Estimates for ideal, clean interfaces

{"compound": "Pm-3m BaMoO3(100) on I-43m Ca4Al6O13(100)", "method": "ML-r²SCAN+rVV10", "remark": "this method failed a lab check: work of separation", "work of separation [J/m²]": 1.37}
{"compound": "Sr(001) on Ti-ended Ti2GaC(0001) (211 MAX structure)", "method": "ML-r²SCAN+rVV10", "remark": "this method has passed no lab check, and failed one on pairs that react", "work of separation [J/m²]": 1.67}
{"compound": "Co2FeAl(111)/YF3(101) interface", "method": "ML-r²SCAN+rVV10", "remark": "this method failed a lab check: work of separation", "work of separation [J/m²]": 0.67}
{"compound": "AuSn(0001)/TbHg(111) interface", "method": "ML-r²SCAN+rVV10", "work of separation [J/m²]": 2.89}
{"compound": "LiPd(10-10)/Rb2SnCl6(110) interface", "method": "ML-r²SCAN+rVV10", "remark": "this method failed a lab check: work of separation", "work of separation [J/m²]": 1.26}
{"compound": "Sr2In2O5(100)/BaHfN2(001) interface", "method": "ML-r²SCAN+rVV10", "work of separation [J/m²]": 1.89}
{"compound": "TiAl(101)–BeAl2O4(100) interface", "method": "ML-r²SCAN+rVV10", "remark": "this method failed a lab check: a work of adhesion's change between two substrates", "work of separation [J/m²]": 1.86}
{"compound": "LiGa(111)/Nb5Te4(100) interface", "method": "ML-r²SCAN+rVV10", "work of separation [J/m²]": 0.4}
{"compound": "Rh(111) on SnO(001) (litharge structure)", "method": "ML-r²SCAN+rVV10", "remark": "this method failed a lab check: a work of adhesion's change between two substrates", "work of separation [J/m²]": 2.07}
{"compound": "TbZn(111)/PaN(100) interface", "method": "ML-r²SCAN+rVV10", "work of separation [J/m²]": 2.31}
{"compound": "CuTe(001)/YPO4(110) interface", "method": "ML-r²SCAN+rVV10", "remark": "this method failed a lab check: work of separation", "work of separation [J/m²]": 0.24}
{"compound": "Ga2S3(010)/CuSbS2(001) interface", "method": "ML-r²SCAN+rVV10", "work of separation [J/m²]": 0.49}
{"compound": "TiGa3(001)/Pd(110) interface", "method": "ML-r²SCAN+rVV10", "work of separation [J/m²]": 4.41}
{"compound": "TaB2(0001)/HfMo2(100) interface", "method": "ML-r²SCAN+rVV10", "work of separation [J/m²]": 5.44}
{"compound": "Im-3m Ta(100) on F-43m NbFeSb(110)", "method": "ML-r²SCAN+rVV10", "remark": "this method failed a lab check: work of separation", "work of separation [J/m²]": 3.42}
{"compound": "Au(110)/IrO2(110) interface", "method": "ML-r²SCAN+rVV10", "work of separation [J/m²]": 1.65}